amorphous C54Mg46 oxynitride with 44% N by ML-r2SCAN+rVV10 (remark: a learned potential made the glass) -> density (d) 3.16 g/cm^3
a-Al10Ge38Se52 by ML-r2SCAN+rVV10 (remark: a learned potential made the glass) -> density (d) 4.56 g/cm^3